Machine-learning estimates, not calculations

Calculations on the Zr_B substitutional defect as a nearest neighbour of the S-on-N substitution in cubic BN with ML-estimated HSE06 (remark: shallow levels aren't counted) yield a +1/0 thermodynamic level below the CBM of 1.85 eV.
With ML-estimated HSE06, we obtain for C at an Y site next to a Cu_i interstitial in cubic Y2O3 (space group Ia-3) (remark: shallow levels aren't counted) a +2/0 thermodynamic level below the CBM of 2.1 eV.
With surrogate HSE06, we obtain for As replacing a Ga atom paired with the N vacancy in wurtzite GaN (remark: shallow levels aren't counted) a charge transition level (0/-1) below the conduction band minimum of 0.22 eV.
With ML-estimated HSE06, we obtain for Cu on the Si site next to a F_i interstitial in 4H-SiC (remark: shallow levels aren't counted) a transition level below conduction band (-1/-2) of 1.65 eV.
With ML-HSE06, we obtain for a Ti_Mo substitution beside Be at a Mo site in bulk 2H-MoS2 (remark: shallow levels aren't counted) a transition level below conduction band (-1/-2) of 0.75 eV.
Calculations on As on Hf's site next to Ta on Hf's site in polar orthorhombic HfO2 (space group Pca21) with estimated HSE06 (remark: shallow levels aren't counted) yield a 0/-2 transition level relative to the CBM (downward) of 1.4 eV.
Calculations on a single Si atom replacing Ca paired with the Y-on-Ca substitution at nearest-neighbour distance in fluorite CaF2 with ML-HSE06 (remark: shallow levels aren't counted) yield a -1/-3 level below the conduction band minimum of 0.46 eV.
With ML-HSE06, we obtain for a vanadium interstitial next to an O-on-Ga antisite in GaInO4Zn (space group P2/m, No. 10) (ordered alloy) (remark: shallow levels aren't counted) a (3+/2+) level's depth below the conduction band minimum of 2.28 eV.
With estimated HSE06, we obtain for the W-on-Ga substitution next to substitutional P on the Ga site in zinc-blende GaAs (remark: shallow levels aren't counted) a +1/0 transition level relative to the CBM (downward) of 0.31 eV.
Calculations on the As-on-Ge substitution next to Cl at an interstitial site in diamond-cubic Ge (space group Fd-3m) with ML-predicted HSE06 (remark: shallow levels aren't counted) yield a transition level below conduction band (+1/0) of 0.42 eV.
With ML-estimated HSE06, we obtain for the K_Zr substitutional defect and Te substituting for O side by side in HfZrO4 (space group Pc) (an ordered alloy) (remark: shallow levels aren't counted) a -1/-3 transition level relative to the CBM (downward) of 2.86 eV.
Calculations on Cu replacing a Sc atom paired with a vacancy on the O site in bixbyite Sc2O3 with ML-predicted HSE06 (remark: shallow levels aren't counted) yield a CBM-referenced depth of ε(-1/-2) of 1.06 eV.
With ML-estimated HSE06, we obtain for Ni at an interstitial site in the first coordination shell of a single C atom replacing O in rutile GeO2 (space group P42/mnm) (remark: shallow levels aren't counted) a depth of the +1/0 level below the CBM of 1.74 eV.